Calculated results with some random noise added

* monoclinic HfO$_{2}$ (space group P2$_{1}$/c, monoclinic), Mg$_{\mathrm{Hf}}$–Si$_{\mathrm{Hf}}$: approximate HSE06 (remark: the host may rearrange around Mg_Hf–Si_Hf(+1); a lower state of Mg_Hf–Si_Hf(+1) may be missing) binding energy (positive if they attract) (Mg_Hf(0) + Si_Hf(+1) → Mg_Hf–Si_Hf(+1)) 0.83 eV
* diamond-cubic Ge (space group Fd-3m), B on Ge's site next to In on Ge's site: approximate HSE06 binding energy (positive if they attract) (between neutral defects) -0.03 eV
* ordered Hf$_{0.5}$Zr$_{0.5}$O$_{2}$ (space group Pc, monoclinic), Al$_{\mathrm{Hf}}$–Al$_{\mathrm{Zr}}$, compositionally ordered alloy: approximate HSE06 (remark: the host may rearrange around Al_Hf–Al_Zr(0)) binding energy (positive if they attract) (between neutral defects) 1.08 eV
* diamond cubic Si, S$_{\mathrm{Si}}$–O$_{\mathrm{i}}$: approximate HSE06 binding energy (positive if they attract) (Fermi level at mid-gap) 0.67 eV
* wurtzite GaN (space group P6$_{3}$mc, hexagonal), Cd$_{\mathrm{Ga}}$–Sn$_{\mathrm{Ga}}$: approximate HSE06 binding energy (positive if they attract) (Cd_Ga(0) + Sn_Ga(+1) → Cd_Ga–Sn_Ga(+1)) 0.01 eV
* beta-Ga$_{2}$O$_{3}$, In$_{\mathrm{Ga}}$–Ga$_{\mathrm{i}}$: approximate HSE06 binding energy (positive if they attract) (between neutral defects) -0.15 eV
* 4H-SiC, Si$_{\mathrm{C}}$–Ti$_{\mathrm{Si}}$: approximate HSE06 binding energy (positive if they attract) (Fermi level at the valence band's top) 1.45 eV
* bixbyite In$_{2}$O$_{3}$ (space group Ia$\bar{3}$, cubic), Ti$_{\mathrm{In}}$–O$_{\mathrm{i}}$: approximate HSE06 binding energy (positive if they attract) (Ti_In(+1) + O_i(-2) → Ti_In–O_i(-1)) 1.43 eV
* wurtzite AlN (space group P63mc), Ge on Al's site next to Zr on Al's site: approximate HSE06 binding energy (positive if they attract) (Ge_Al(-1) + Zr_Al(+1) → Ge_Al–Zr_Al(0)) 1.1 eV
* alpha-quartz SiO$_{2}$ (space group P3$_{2}$21, trigonal), Ge$_{\mathrm{Si}}$–Sn$_{\mathrm{Si}}$: approximate HSE06 (remark: the host may rearrange around Ge_Si–Sn_Si(-2); a lower state of Ge_Si–Sn_Si(-2) may be missing) binding energy (positive if they attract) (Ge_Si(-1) + Sn_Si(-1) → Ge_Si–Sn_Si(-2)) 1.28 eV